| Compound | Symmetry | Theory | Interband contribution to ε2 at 1 eV |
|---|---|---|---|
| La5PdSe4 | No. 115 | ML-r²SCAN | 19.3 |
| Mn2Fe26Ag9Sn6Pd28 | No. 12 | ML-r²SCAN | 33.6 |
| Zr6P5 | No. 12 | ML-r²SCAN | 40.5 |
| Ga3Bi2Sn | No. 123 | ML-r²SCAN | 59 |